Surrogate-model predictions

A complex of a lanthanum atom occupying a zirconium site and molybdenum at a zirconium site in zircon-type ZrSiO4 was studied in surrogate HSE06, where its pair binding energy (La_Zr(-1) + Mo_Zr(-1) → La_Zr–Mo_Zr(-2)) equals -0.17 eV.
The nearest-neighbour configuration of a single Co interstitial and the Cl interstitial in bixbyite Y2O3 was studied in ML-predicted HSE06, where its association energy for Cl_i(0) + Co_i(+2) → Cl_i–Co_i(+2) equals 0.48 eV.
Within surrogate HSE06, the In_Ge-Mn_Ge complex in rutile GeO2 is found to have a binding energy, neutral complex from neutral partners of 1.55 eV.
An interstitial Co atom with an interstitial N atom as its nearest neighbour in silicon was studied in ML-HSE06, where its binding energy (positive if they attract) (between neutral defects) equals 1.79 eV.